# Properties predicted by machine learning for materials that may not exist (not simulated directly)

crystal  symmetry  system  method  remark  result
Rh2In3  I4/mmm  -  ML-DFT-r2SCAN  -  total density of states (TDOS) at E_F 0.518 per eV per atom
Ti2Pt2SnSi  Pm  B on Si's site  ML-r2SCAN with HSE06 band edges  further charges may be stable  E_CBM - E(1+/0) 1.25 eV
Ba3NiSb2O9  P63mc, #186  -  ML-r2SCAN+U  -  in-plane (ab) hole effective mass 3.3 m₀
LaMg11As  C2/m, #12  -  ML-DFT-r2SCAN  -  ε_2 at 5 eV excluding the intraband (Drude) term 2.07